Sr2ScCr3Se8 (R-3m) | ML-DFT (r2SCAN) | average phonon frequency ⟨ω⟩: 158 1/cm